Properties predicted by machine learning for known or invented materials (not calculations):

We ran ML-r²SCAN on BrNd3O8Si2 (space group C2/c) and found that its zero-point energy is 73 meV/atom. When As10SSb12Sn3 (space group Fm-3m) is calculated with ML-r²SCAN+rVV10, the zero-point energy is 22 meV/atom. We ran ML-r²SCAN on Cs4S5W (space group P213) and found that its zero-point energy is 26 meV/atom. We ran ML-r²SCAN on Ca2Hg7In49Ta21 (space group P-3m1) and found that its zero-point energy is 21 meV/atom. We ran ML-r²SCAN+rVV10 on ordered YInTe1.2S1.8 (space group R-3m) and found that its zero-point energy is 29 meV/atom. When Cl4In2Pd (space group P4/mmm) is calculated with ML-r²SCAN+rVV10, the zero-point energy is 25 meV/atom. We ran ML-r²SCAN+U on Cr2Nd5O12 (space group Pmn21) and found that its zero-point energy is 61 meV/atom. We ran ML-r²SCAN+U on NaBiGe2O6 (space group C2/c) and found that its zero-point energy is 64 meV/atom.